A fitted model's guesses for real and hypothetical materials

Calculations on rubidium dichromate (Rb2Cr2O7) (C2/c, monoclinic) with ML-r2SCAN yield a hole mass of 25.2 m_0.

Calculations on Cs7Rb16TlOs8O32 (C2/c, monoclinic) with ML-r2SCAN yield a hole mass of 38 m_0.

With ML-r2SCAN+U+rVV10, we obtain for HgBe4Cl8 (mercury beryllium chloride) (R-3m, rhombohedral) a hole mass of 2.51 m_0.

Calculations on lead aluminate (PbAl2O4) (Ama2, orthorhombic) with ML-r2SCAN yield a hole mass of 2.79 m_0.

Calculations on P12H12Br2CdN2 (C2/c) with ML-r2SCAN+rVV10 yield a hole mass of 3.5 m_0.

Calculations on IrS2Cl2 (C2/m, monoclinic) with ML-r2SCAN+rVV10 yield a hole mass of 1.46 m_0.

Calculations on Pm7Mn15Cd4O44 (promethium manganese cadmium oxide) (P21/m, monoclinic) with ML-r2SCAN+U yield a hole mass of 5.5 m_0.

With ML-r2SCAN, we obtain for Pr5GdO8 (P3m1) a hole mass of 2.49 m_0.